Formula & Symmetry & System & Method & Result \\
\hline
Tc2NiIn8 & P4/mmm & - & ML-r2SCAN meta-GGA & elastic modulus 122 GPa \\
Bi$_{4}$Ti$_{8}$La$_{21}$As$_{35}$ & Cmmm & - & ML-r2SCAN+rVV10 & ε$_{2}$^inter(5 eV) 9.4 \\
titanium disilicide (010) (Cmcm) on a rhombohedral ferric oxide (0001) substrate & - & - & ML-r2SCAN+rVV10 & minimum interfacial distance 1.91 angstrom \\
CaCGeO$_{5}$ & Pbca & - & ML-r2SCAN meta-GGA & phonon free energy F$_{ph}$(298 K) 73 meV per atom \\
Zn$_{2}$HfBa$_{2}$ & C2/m & - & ML-r2SCAN meta-GGA & r.m.s. Fermi speed 2.66 ×10⁵ m/s \\
LaCa$_{3}$N$_{3}$ & Cmcm & at 300 K & ML-r2SCAN meta-GGA & lattice heat conductivity 3.9 W/(m·K) \\
Ga$_{3}$PdBa & Cmcm & - & ML-r2SCAN meta-GGA & ε$_{2}$^inter(0.5 eV) 61 \\
Mg$_{5}$Co$_{4}$Ti & P4/mmm & - & ML-r2SCAN meta-GGA & highest spin moment in any atom-centred sphere 1.58 μ_B \\
Ca$_{2}$NbGe$_{4}$Pt$_{5}$Rh$_{7}$ & P$\bar{4}$m2 & - & ML-r2SCAN meta-GGA & ε$_{2}$^inter(1 eV) 33.0 \\
ScZrPd6 & P4/mmm & - & ML-r2SCAN meta-GGA & ε$_{2}$^inter(0.5 eV) 5.8 \\
Hf$_{5}$BeN$_{3}$ & P3m1 & - & ML-r2SCAN meta-GGA & cohesive energy (E$_{coh}$) 6.87 eV per atom \\
PtPd$_{3}$Sb & C2/m & - & ML-r2SCAN meta-GGA & volume 16.4 Å³ per atom \\
Rh$_{2}$Sr$_{2}$Ca & Cmcm & - & ML-r2SCAN meta-GGA & longitudinal sound velocity v$_{L}$ 3.48 km/s \\
Np$_{2}$TaRb$_{3}$O$_{9}$ & P$\bar{3}$m1 & - & ML-r2SCAN meta-GGA & effective mass of holes in the c direction 5.8 m₀ \\
CdCa$_{4}$Se$_{5}$ & R$\bar{3}$m & at 300 K & ML-r2SCAN+rVV10 & polycrystalline lattice thermal conductivity (100 nm grain size) 2.74 W/(m·K) \\
YInP$_{2}$O$_{8}$ & I$\bar{4}$m2 & at 300 K & ML-r2SCAN meta-GGA & lattice thermal diffusivity 3.13 mm²/s \\